Within ML-r²SCAN, quasi-harmonic to first order, Ga1 O4 Ta1 (P21/c, no. 14) is found to have a r²SCAN orientation-averaged coefficient of linear thermal expansion at room temperature of 5.5 ppm/K.

Within ML-r²SCAN, quasi-harmonic to first order, Cr1 Sn1 V2 (F-43m, no. 216) is found to have a r²SCAN orientation-averaged coefficient of linear thermal expansion at room temperature of 11.8 ppm/K.

Sr6PtN (P6322) was studied in ML-r²SCAN+rVV10, quasi-harmonic to first order, where its r²SCAN orientation-averaged coefficient of linear thermal expansion at room temperature equals 14.5 ppm/K.

Within ML-r²SCAN, quasi-harmonic to first order, O4 Sb1 Sm1 (C2/c, no. 15) is found to have a r²SCAN orientation-averaged coefficient of linear thermal expansion at room temperature of 7.8 ppm/K.